Machine-learning estimates for known or invented materials.

Crystal; Functional; Remark; Young's modulus E [GPa]
a-Fe₅₀Cu₁₅B₃₅; ML-DFT-r2SCAN; "a learned potential made the glass; the modulus is about 15% above a fully relaxed glass's"; 190
a-Bi₄₀Ga₁₈Nb₇As₃₅; ML-r2SCAN+rVV10; a learned potential made the glass; 37.6
amorphous 42.8WO₃·35.3SiO₂·15SnO₂·7Ga₂O₃; ML-r2SCAN+rVV10; a learned potential made the glass; 47.0
amorphous 62HfO₂·26.7TiO₂·7La₂O₃·4.3PbO; ML-r2SCAN+rVV10; a learned potential made the glass; 124
a-Y₇₇B₂₃; ML-DFT-r2SCAN; "a learned potential made the glass; the modulus is about 15% above a fully relaxed glass's"; 44.5
amorphous Ni74Al22Si4; ML-DFT-r2SCAN; "a learned potential made the glass; the modulus is about 15% above a fully relaxed glass's"; 126
amorphous 61ZrO₂·19TiO₂·20SiO₂; ML-r2SCAN+rVV10; a learned potential made the glass; 119
a-Nb₄₁In₁₁Ge₁₅As₃₃; ML-r2SCAN+rVV10; a learned potential made the glass; 89
amorphous 37.9B₂O₃·49.7TiO₂·12.4SrO; ML-r2SCAN+rVV10; a learned potential made the glass; 65
a-Ge₂Si₆Te₅₁Se₄₁; ML-r2SCAN+rVV10; a learned potential made the glass; 16.4
amorphous Hf72Te12Zr11Si5 oxide; ML-r2SCAN+rVV10; a learned potential made the glass; 124
a-Co₉₄H₆ (mass density 3.464 g cm⁻³); ML-r2SCAN+rVV10; a learned potential made the glass; 350
amorphous 42.3B₂O₃·46.2SiO₂·11.5Na₂O; ML-r2SCAN+rVV10; a learned potential made the glass; 37.7
amorphous Y67Nb11Ta22; ML-DFT-r2SCAN; "a learned potential made the glass; the modulus is about 15% above a fully relaxed glass's"; 46.6
a-Ge₅Sb₂₈Te₂₁Se₄₆; ML-r2SCAN+rVV10; a learned potential made the glass; 18.9
amorphous Fe55B21Ga24; ML-DFT-r2SCAN; "a learned potential made the glass; the modulus is about 15% above a fully relaxed glass's"; 143
amorphous 41ZnO·39MgO·20SnO₂; ML-r2SCAN+rVV10; a learned potential made the glass; 116
a-As₁₆Te₁₄Se₆₇S₃; ML-r2SCAN+rVV10; a learned potential made the glass; 14.1
amorphous C44H49Si7 at 2.378 g/cm³; ML-r2SCAN+rVV10; a learned potential made the glass; 235
amorphous Al69Hf19Y12 oxide; ML-r2SCAN+rVV10; a learned potential made the glass; 146
amorphous 56.5SnO₂·13Ga₂O₃·21.5MgO·9WO₃; ML-r2SCAN+rVV10; a learned potential made the glass; 119
amorphous 57.3CaO·30.3ZrO₂·12.4La₂O₃; ML-r2SCAN+rVV10; a learned potential made the glass; 85
amorphous Ga12S88; ML-r2SCAN+rVV10; a learned potential made the glass; 13.9
a-B₀.₅₉Zr₀.₂₆Al₀.₁₅O₁.₂₄₇N₀.₂₅₅; ML-r2SCAN+rVV10; a learned potential made the glass; 90